Calculated results with some random noise added

crystal	space group	system	theory	remark	result
HfZrO₄	Pc, #7	Ta_Hf–Y_Zr center, an ordered alloy	approximate HSE06 hybrid DFT	-	donor level (0/+1) above Ev 0.4 eV
m-HfO₂	-	Si_Hf center	approximate HSE06 hybrid DFT	some electrons of Si_Hf(-2) may be the host's own	double acceptor level (-2/-1) above Ev 4.65 eV
cubic Sc2O3	Ia-3	Zr on Sc's site next to a vacancy of O	approximate HSE06 hybrid DFT	-	double donor level (+1/+2) above Ev 3.56 eV
zircon-type HfSiO₄	-	La_Hf–Hᵢ center	approximate HSE06 hybrid DFT	-	double donor level (+1/+2) above Ev 0.05 eV
h-BN	P6₃/mmc, #194	N_B–Hᵢ center	approximate HSE06 hybrid DFT	some electrons of N_B–H_i(-3) may be the host's own; N_B–H_i(-3) may not be converged	triple acceptor level (-3/-2) above Ev 5.21 eV
4H-SiC	P63mc	S on C's site next to S on C's site	approximate HSE06 hybrid DFT	S_C–S_C(+4) may not be converged	transition level (+3/+4) above Ev 2.03 eV
MgO	Fm-3m	Sc on Mg's site next to a vacancy of O	approximate HSE06 hybrid DFT	-	donor level (0/+1) above Ev 5.68 eV
α-Al₂O₃	R3̄c, #167	Mg_Al–Cuᵢ center	approximate HSE06 hybrid DFT	Mg_Al–Cu_i(+2) can rearrange into a lower defect; Mg_Al–Cu_i can rearrange into a lower defect	double donor level (+1/+2) above Ev 1.05 eV
wurtzite AlN	P63mc	Ga on Al's site next to Li on Al's site	approximate HSE06 hybrid DFT	-	donor level (0/+1) above Ev 0.62 eV
monoclinic ZrO2	P21/c	Nb on Zr's site next to interstitial H	approximate HSE06 hybrid DFT	-	double donor level (+1/+2) above Ev 3.74 eV
CuAu-type InGaAs₂	-	Si_Ga–Va_As center, an ordered alloy	approximate HSE06 hybrid DFT	-	double donor level (+1/+2) above Ev -0.06 eV
beta-Si₃N₄	P6₃/m, #176	O_N–Va_N center	approximate HSE06 hybrid DFT	O_N–v_N(+4) may not be converged; at or just beyond a band edge in HSE06	transition level (+2/+4) above Ev 0.26 eV